Neural-network predictions for possibly hypothetical materials (not simulated directly):

Formula, Space group, Method, Remark, Result
monoclinic Mg3P2O8(011) grown on monoclinic SrGeO3(10-1), -, ML-r²SCAN+rVV10 with HSE06 band edges, -, valence band offset E_v(Mg3P2O8) − E_v(SrGeO3) -0.23 eV
orthorhombic Hf2Ti5Re6Ag2MoAu4, Immm, ML-r2SCAN, -, shear elastic modulus 80 GPa
trigonal Na6Mo2O7ClBr3, P3m1, ML-r2SCAN, without LO-TO splitting, highest Γ-point phonon frequency 934 1/cm
trigonal BaMoSbO6(11-23) slab, P312, ML-r2SCAN, -, E_vac − E_VBM 4.83 eV
orthorhombic ReCu(100) slab, Pmma, ML-r2SCAN, -, surface energy per unit area 2.28 J/m²
CuZn(110) on top of N-terminated Ta2N(−12−11), -, ML-r²SCAN+rVV10, this method failed a lab check, interface separation energy 2.65 J/m²
amorphous Ge61B11Si12S16, -, ML-r²SCAN with HSE06's shift, a learned potential made the glass; this method failed a lab check, estimated optical band gap (Tauc) 0.79 eV
tetragonal La2CuNi6Sn6, I4/mmm, ML-r2SCAN, -, ΔH_f -0.39 eV/atom
La2HfSe5, Pnma, ML-r²SCAN+rVV10, without LO-TO splitting, highest Γ-point phonon frequency 222 1/cm
"Mn3Ta/a-ZrO2 interface, interfacial oxygen 7 nm⁻²", -, ML-r2SCAN, a learned potential made the glass, work per unit area to separate the interface without relaxation 2.89 J/m²
hexagonal RhAuCu, P6_3/mmc, ML-r2SCAN, -, plasma frequency 4.67 eV
rhombohedral NiS(11-20) grown on tetragonal Cu2CdSnS4(001), -, ML-r²SCAN+rVV10, this method failed a lab check, work of separation per unit area 0.56 J/m²
Li3Ce3Hf2Zr4N12, Fmm2, ML-r2SCAN, -, plasma frequency 1.55 eV
triclinic MgWO4, P-1, "ML-r²SCAN, quasi-harmonic to first order", -, r2SCAN-calculated average linear thermal expansivity at T = 300 K 9.0 ×10⁻⁶ K⁻¹
hexagonal Li8SiO6, P6_3cm, ML-r2SCAN, without LO-TO splitting, highest Γ-point phonon frequency 929 1/cm
triclinic Ca3NbO6, P-1, ML-r²SCAN+U, -, estimated band-gap energy 1.15 eV